Machine-learning estimates, not calculations

Q: What does ML-estimated HSE06 give for I at an O site paired with a N atom occupying an O site in HfO2 [Pca21] (remark: shallow levels aren't counted)?
A: The CBM-referenced depth of ε(+2/0) is 3.99 eV.